Values estimated by a neural network for possibly hypothetical materials (not first-principles results).

trigonal Hg₃GeSe₂F₆(0001) (P-3m1) by ML-r2SCAN+rVV10 → ionization energy 7.62 eV
RbLuSiO4 (Pnma), (001) surface by ML-r2SCAN meta-GGA → ionization energy 4.85 eV
orthorhombic CaGe₂Te₅(150) (Cmce) by ML-r2SCAN meta-GGA → ionization energy 5.15 eV
orthorhombic PbHgSe₂(010) (Pca2₁) by ML-r2SCAN+rVV10 → ionization energy 5.37 eV
Ca2SnSe3 (Immm), (001) surface by ML-r2SCAN+rVV10 → ionization energy 4.56 eV
YInS2 (P63/mmc), (0001) surface by ML-r2SCAN+rVV10 → ionization energy 4.98 eV
orthorhombic Na₂GeO₂(011) (Immm) by ML-r2SCAN meta-GGA → ionization energy 3.43 eV
rhombohedral CdCe₄P₄Se(11-20) (R3m) by ML-r2SCAN meta-GGA → ionization energy 3.61 eV
triclinic C₁₄H₁₈MgO₆(-111) (P1) by ML-r2SCAN+rVV10 → ionization energy 5.56 eV
AlRuO4 (P2/c), (120) surface by ML-r2SCAN meta-GGA → ionization energy 6.59 eV
orthorhombic Cs₂NaSb(001) (Cmcm) by ML-r2SCAN+rVV10 → ionization energy 2.07 eV
orthorhombic Si₇Mo₁₄P₄S₄₉(010) (Aem2) by ML-r2SCAN+rVV10 → ionization energy 5.73 eV
cubic In₇Ga₂₄BN₃₂(110) (P-43m) by ML-r2SCAN meta-GGA → ionization energy 5.60 eV
rhombohedral Be₂(ScO₃)F(0001) (R-3c) by ML-r2SCAN meta-GGA → ionization energy 8.07 eV
monoclinic RbTlFeH₃I₁₂(001) (P2₁/m) by ML-r2SCAN+rVV10 → ionization energy 6.11 eV
orthorhombic ordered K₀.₅Li₀.₅BiS₂(130) (Cmc2₁) by ML-r2SCAN meta-GGA → ionization energy 4.90 eV